largely disordered VTa electrode on a-Al2O3 by ML-DFT-r2SCAN (remark: a learned potential made the glass; this method failed a lab check) => effective work function 3.83 eV
CsNbS5 (space group P21/c) by ML-r²SCANh => formation energy -1.00 eV/atom
a-SiAsTe (atomic ratio Si:As:Te = 67:26:7) by an ML model of a learned potential => density 3.87 g/cm³
1L MoSi2N4 on a titanium carbide (100) electrode by ML-r²SCAN+rVV10 => unrelaxed work of separation 0.39 J/m²
ordered BeSn0.5Ge0.5As0.25P1.75 (space group P2_1, monoclinic), Ge_Sn + Sn_Ge antisite pair, charge: 0 by ML-DFT-r2SCAN => energy to exchange two nearby atoms -0.11 eV
Cs45Al3O28 (space group R3, rhombohedral) by ML-r²SCAN+U => predicted band gap 0.94 eV
tetragonal niobium arsenide (001)/chalcopyrite CaGeN2(110) by ML-r²SCAN+rVV10 with HSE06 band edges (remark: this method failed a lab check) => electron barrier 1.81 eV
Be3Nb2N4 (space group P-3m1) by ML-DFT-r2SCAN => shear modulus 192 GPa
Ti7Ge (space group Fm-3m, cubic), (311) slab by ML-r²SCAN+rVV10 => work function 3.75 eV
a-Al16.9Sr12.5Si7.7Hf3.2O59.7 by ML-r²SCAN+rVV10 (remark: a learned potential made the glass) => formation energy -3.29 eV/atom
Cu5RuO4 (space group P4/mmm, tetragonal) by ML-DFT-r2SCAN => formation energy -0.47 eV/atom
Ba(SCN)2 (barium thiocyanate) (space group C2/c, monoclinic) by ML-DFT-r2SCAN => electronic permittivity by r2SCAN 3.10
In0.5625Ga0.4375As/Zn0.125Mg0.875Te0.125Se0.875 heterostructure, strained to Si0.5Ge0.5 (001) by ML-HSE06+SOC (remark: this method failed a lab check) => electron barrier from the first layer into the second 0.70 eV
Zr3Os on amorphous HfO2 with 4.5 O/nm² between them by ML-DFT-r2SCAN (remark: a learned potential made the glass; this method failed a lab check) => effective work function 3.55 eV
CaSbTe2 (space group P4/mmm, tetragonal), V(Te)^0, tellurium-rich environment by ML-DFT-r2SCAN => formation energy 1.20 eV
pyrochlore Y2Pt2O7 by ML-PBE0 (remark: without LO-TO splitting) => highest zone-center phonon 701 cm-1
Rb2MnU3O11 (space group R-3c, rhombohedral), (10-11) slab by ML-DFT-r2SCAN => adsorption energy of OOH by r2SCAN 3.56 eV
Hg0.6875Mg0.3125Te/Hg0.3125Zn0.4375Mg0.25Te heterostructure, strained to Zn0.3125Mg0.6875Te (001) by ML-HSE06+SOC (remark: this method failed a lab check) => electron barrier from the first layer into the second 0.56 eV
cubic barium telluride (100) on top of fluorite thorium dioxide (111) by ML-r²SCAN+rVV10 with HSE06 band edges => valence offset (film less substrate) 2.50 eV
MgBiAlS4 (space group P4122), neutral S vacancy, S-rich by ML-DFT-r2SCAN => formation energy 2.14 eV
Sc3AlCr6B2S18 (space group P21/c) by ML-DFT-HSE06 => predicted band gap 1.93 eV
Ca4TlInSn2O12 (space group C2/m, monoclinic) by ML-r²SCAN+U => electron effective mass 0.52 m_e
La3AgIn2Se8 (space group Pmc2_1, orthorhombic) by ML-DFT-r2SCAN => predicted band gap 1.23 eV
BaLaAuO3 (space group Cmcm, orthorhombic) by ML-DFT-r2SCAN => static dielectric constant 16.5
bilayer TaTcTe4 by ML-r²SCAN+rVV10 (remark: this method failed a lab check) => work of separation 0.346 J/m²
NbTiO3F (space group Cc, monoclinic) by ML-r²SCAN+U => predicted band gap 0.51 eV
Cr3Re2Pt4O24 (space group P3), at 300 K by ML-DFT-r2SCAN => isotopically pure lattice thermal conductivity 3.8 W/(m K)
YPO4 (yttrium orthophosphate) (space group I4_1/amd, tetragonal) by ML-DFT-r2SCAN (remark: without LO-TO splitting) => highest zone-center phonon 1065 cm-1
Ir3Ta electrode on a-ZrO2, with 7 interfacial O atoms per nm² by ML-DFT-r2SCAN (remark: a learned potential made the glass; this method failed a lab check) => effective work function 5.16 eV
LaRh2Au2 (space group P4/nmm, tetragonal), (100) slab by ML-BEEF-vdW, on RPBE's structures => adsorption energy of O by BEEF-vdW -0.44 eV
WC on diamond(001) by ML-DFT-r2SCAN => interface energy 5.07 J/m²
a-PTeSe (atomic ratio P:Te:Se = 12:59:29) by ML-r²SCAN+rVV10 (remark: a learned potential made the glass) => Young's modulus 17.8 GPa